Machine-learning estimates for known or invented materials:

ML-r2SCAN+rVV10 with HSE06 band edges gives the RbNdS₂(10-14)/InGaP₂(100) [zincblende (110)] heterojunction (remark: 4f levels left out) a valence offset (film less substrate) of -1.19 eV.
ML-r2SCAN+rVV10 predicts that tetragonal Rb₂PoI₆ (space group I4/m, tetragonal) has a hole mass of 1.41 m_e.
ML-HSE06 with spin-orbit coupling where it matters, over all directions gives triclinic In₂Al₅IrO₁₂ (space group P-1, triclinic) (carriers: electrons) an electron effective mass of 0.39 electron masses.
ML-r2SCAN meta-GGA predicts that the (100) face of orthorhombic AlTaSi (space group Fddd, orthorhombic) has a work function of 4.21 eV.
ML-RPBE predicts that the (100) face of orthorhombic Ca₈V₆ZnCu₆O₁₈ (space group Amm2, orthorhombic) has an adsorption energy of H by RPBE of -0.31 eV.
ML-r2SCAN+rVV10 gives amorphous Al₀.₃₈Si₀.₃₅Hf₀.₂₇O₁.₈₁ (remark: a learned potential made the glass) a density of 4.63 g/cm³.
ML-r2SCAN+rVV10 with HSE06 band edges predicts that the NbS₂/1L WSe₂ contact (remark: this method failed a lab check) has an electron barrier of 1.92 eV.
an ML model of a dielectric-dependent hybrid + spin-orbit coupling predicts that the PbTiO₃/LaAl₀.₅In₀.₅O₃ interface, pseudomorphic on KTaO₃(001) (remark: this method failed a lab check) has an electron barrier from the first layer into the second of 2.70 eV.
ML-r2SCAN meta-GGA gives amorphous Si56La36Mg8 oxide (remark: a learned potential made the glass) a static dielectric constant of 11.5.
ML-r2SCAN meta-GGA predicts that cubic Ce₃Ir₃P₄ (space group I-43d, cubic) has a bulk modulus of 143 GPa.
ML-r2SCAN+rVV10 gives the (021) surface of TiGa2 (space group Cmcm) a work function of 4.45 eV.
ML-r2SCAN meta-GGA predicts that tetragonal Ti₄MoCo₃ (space group P4/mmm, tetragonal) has a plasma frequency of 3.82 eV.
ML-r2SCAN meta-GGA predicts that crystalline ZrC deposited on a-ZrO₂ (remark: a learned potential made the glass; this method failed a lab check) has an effective work function of 4.39 eV.
an ML model of a dielectric-dependent hybrid + spin-orbit coupling predicts that the β-(Al₀.₂₅Ga₀.₇₅)₂O₃/β-Al₀.₅In₀.₂₅Ga₁.₂₅O₃ interface, pseudomorphic on β-In₀.₂₅Ga₁.₇₅O₃(−201) (remark: this method failed a lab check) has a hole barrier from the first layer into the second of -0.10 eV.
ML-r2SCAN+rVV10 gives monoclinic YBr₂F (space group C2/m, monoclinic) an electron effective mass of 1.24 electron masses.
ML-r2SCAN+rVV10 predicts that P63/mmc TiSe(10-10) on Im-3m W(100), fit 2 (remark: this method failed a lab check) has a work of separation of 3.12 J/m².
ML-r2SCAN+rVV10 with HSE06 band edges gives the MgTe₂(100)/CaPdF₆(01-12) heterojunction a valence offset (film less substrate) of 3.44 eV.
ML-r2SCAN with HSE06's shift gives amorphous Ti₀.₆₆Ge₀.₂₄Si₀.₁O₂ (remark: a learned potential made the glass; this method failed a lab check) a predicted Tauc gap of 4.26 eV.
ML-r2SCAN+rVV10 with HSE06 band edges gives Ta₂Si(112)/rhombohedral CuAlO₂(01-12) (remark: this method failed a lab check) an electron barrier of 1.34 eV.
ML-r2SCAN meta-GGA predicts that rhombohedral lithium indium sulfide (space group R-3m, rhombohedral) has an electron effective mass of 0.47 electron masses.
an ML model of a dielectric-dependent hybrid + spin-orbit coupling gives the K₀.₅Na₀.₅Ta₀.₂₅Nb₀.₇₅O₃/KTaO₃ interface, pseudomorphic on BiSc₀.₂₅In₀.₇₅O₃(001) (remark: this method failed a lab check) an electron barrier from the first layer into the second of 0.41 eV.
ML-r2SCAN meta-GGA predicts that the (110) surface of SmCuZn3 (space group I4mm) has a work function of 3.82 eV.
ML-r2SCAN+rVV10 with HSE06 band edges gives a fluorine dopant on a tellurium site (FTe) in B3 magnesium telluride (in the growth limit that most favours this defect) (remark: further charges may be stable) a formation energy with Fermi level in mid gap of 1.63 eV.
ML-r2SCAN meta-GGA gives the (110) surface of ZrAuGa2 (space group P4/mmm) a work function of 4.18 eV.
ML-r2SCAN+rVV10 with HSE06 band edges predicts that a film of Ni(001) on KBr(001) (rock salt structure) has an electron barrier of 1.86 eV.
ML-r2SCAN meta-GGA predicts that monoclinic Sr₃AlNi₆Ag₂Bi₂₇ (space group Cm, monoclinic) has a predicted band gap of 0.00 eV.
ML-DD-RSH-CAM gives a germanium dopant on an arsenic site (GeAs) in rhombohedral ZnAlAsS (space group R3m, rhombohedral) (remark: further charges may be stable) a transition level above valence band (0/-1) of 0.84 eV.
ML-r2SCAN+rVV10 predicts that triclinic Ca₁₇H₁₇N₃O₃ (space group P-1, triclinic) has a hole mass of 5.5 m_e.
ML-HSE06 hybrid DFT gives rhombohedral Bi₄ZrSi₅O₁₈ (space group R-3, rhombohedral) a predicted band gap of 5.16 eV.
ML-RPBE gives the (111) surface of La2UTc2 (space group C2/c) an adsorption energy of O by RPBE of -2.43 eV.
ML-r2SCAN+rVV10 predicts that RbAt (space group Pm-3m) has a predicted band gap of 3.32 eV.
ML-r2SCAN meta-GGA predicts that CaGa5 (space group P6/mmm) has a bulk modulus of 56 GPa.